Cu₇Pd₃PbO₁₀ (Cmmm), neutral O vacancy, O-rich by ML-DFT (r2SCAN) => formation energy 2.3 eV
Zn₂V₃As (R-3m) by ML-DFT (r2SCAN) => G 75 GPa
LaNi₄Au₇Cd (Imm2) by ML-DFT (r2SCAN) => Drude plasma frequency 3.3 eV
Ba₂Tb₈Tc₂Ni₁₄Ir₉ (I-42m) by ML-DFT (r2SCAN) (remark: 4f levels left out) => predicted energy gap 0.0 eV
glassy 48.1Al₂O₃·51.9MgO by ML-r2SCAN+rVV10 (remark: a learned potential made the glass) => density ρ 3.0 g/cm³
amorphous C63Zr37 at 2.583 g/cm³ by ML-r2SCAN+rVV10 (remark: a learned potential made the glass) => formation energy per atom -0.2 eV atom⁻¹
Sc12Pt12Si22BAs (P1) by ML-DFT (r2SCAN) => ΔEf -0.9 eV atom⁻¹
Zr₄Sb₃ (I-43d) by ML-DFT (r2SCAN) => G 52 GPa
AlₓGa₁₋ₓAs (x = 0.5)–AlₓGa₁₋ₓAs (x = 0.375) heterointerface, pseudomorphic on Ge(110) by ML-HSE06 + spin-orbit coupling (remark: this method failed a lab check) => CBM of Al₀.₃₇₅Ga₀.₆₂₅As relative to Al₀.₅Ga₀.₅As -0.1 eV
V₂B₃(1 3 1) slab (Cmcm) by ML-RPBE => ΔE_O (RPBE) -1.3 eV
Cs₂KGdBr₆ (Fm-3m) by ML-r2SCAN+rVV10 => predicted energy gap 3.7 eV
YScO3/SrSn0.5Ti0.5O3 on SrTiO3(001) by an ML model of a dielectric-dependent hybrid + spin-orbit coupling (remark: this method failed a lab check) => CBM of SrSn₀.₅Ti₀.₅O₃ relative to YScO₃ -1.8 eV